Within ML-r²SCAN, CsPdGaF6 (cesium palladium gallium fluoride) (Pnma, No. 62) (temperature: 300 K) is found to have a kL (no isotope scattering) of 0.96 W/m-K. Within ML-r²SCAN, the Cu-Be-Al compound CuBe2Al4 (Cmcm, No. 63) is found to have an ωp of 6.01 eV. Within ML-r2SCAN with HSE06 band edges, the interface between MgRh and 6H-SiC(000-1) (remark: this method failed a lab check) is found to have an electron injection barrier of 1.52 eV. a-(SiO2)0.692(ZrO2)0.227(B2O3)0.081 was studied in ML-r2SCAN+rVV10 (remark: a learned potential made the glass), where its elastic modulus (E) equals 61 GPa.